Estimates for ideal, clean interfaces

Au(111) on RbAu(110) was studied in ML-predicted r2SCAN+rVV10 (remark: this method failed a lab check: work of separation), where its ideal work of separation equals 1.1 J/m^2.